Surrogate-model predictions

ML-estimated HSE06 run on monoclinic HfO2, extra, interstitial K atom beside a Cu atom at an interstitial site finished: binding energy for Cu_i(-1) + K_i(-1) → Cu_i–K_i(-2) = 0.31 eV
ML-predicted HSE06 run on α-Al2O3, O substituting for Al in the first coordination shell of the F_i defect (remark: shallow levels aren't counted) finished: energy of the +2/+1 transition above the valence band top = 1.24 eV